Approximate values: calculated results with some random noise added.

The grain boundary segregation energy per defect for a Σ11(113) grain boundary in Cu with C in hole 1 and C in hole 3, in a 4-fold cell, according to approximate DFT (r2SCAN), is -0.9 eV.
Entry for the Pd host with Mo solute at T = 500 K: approximate DFT (r2SCAN) segregation free energy at grain boundaries (ΔF_seg) = about -0.32 eV.
Question: For the In–Li complex (In_Ga–Li_i) in zinc blende GaAs, what is the binding energy (energy released on pairing) for neutral pair from neutral constituents in approximate hybrid DFT (HSE06)? Answer: 0.21 eV.
Approximate DFT (r2SCAN) upper bound on the 3D migration barrier for Cu hopping between interstitial positions in wurtzite BeO (q = 0, unpaired electrons: 1): 1.14 eV.
Approximate DFT (r2SCAN) | Pt3Tl deposited on amorphous Al2O3 (remark: a learned potential made the glass) | work of adhesion Wad for rigid separation | about 0.2 J/m^2
The short answer is that the approximate hybrid DFT (HSE06) ΔE_seg (Al0.25Ga0.75N bulk → interface) for Se in place of N at the interface of Al0.25Ga0.75N on GaN(0001) (2.85×10¹⁴ per cm²) is -0.12 eV.
Approximate hybrid DFT (HSE06) binding energy (energy released on pairing) for neutral pair from neutral constituents for Al on Ti's site next to Mg on Ti's site in rutile TiO2 (P42/mnm) (remark: sensitive to the host's soft mode): about 0.43 eV.
If approximate DFT (r2SCAN) is used for Ni hopping between interstitial positions in zinc blende BN (q = +2, unpaired electrons: 2), the resulting energy barrier for three-dimensional migration is 1.0 eV.
Q: What is the approximate DFT (r2SCAN) lowest total energy found for defects 3.23 Å apart minus that of the nearest pair in the +1 charge state for Cd on Ga's site next to F on N's site in wurtzite GaN (P63mc)? A: about 0.61 eV.
